ML estimates for known or invented materials (not first-principles results).

We ran ML-r²SCAN+rVV10 on glassy Zn$_{0.58}$Sn$_{0.33}$Zr$_{0.09}$O$_{1.42}$ (remark: a learned potential made the glass) and found that its density is 6.0 g cm⁻³. We ran ML-r²SCAN with HSE06's shift on amorphous Al69P31 oxide (remark: a learned potential made the glass; this method failed a lab check) and found that its estimated Tauc band gap is 6.5 eV. When glassy Hf$_{0.79}$B$_{0.21}$O$_{1.895}$ is calculated with ML-r2SCAN meta-GGA (remark: a learned potential made the glass), the dielectric constant κ (static) is 16. We ran ML-r²SCAN with hybrid band edges on amorphous Mg0.5Sc0.5O1.5Tb0.17 on Si (remark: a learned potential made the glass; this method failed a lab check; 4f levels left out) and found that its electron barrier height is 1.7 eV.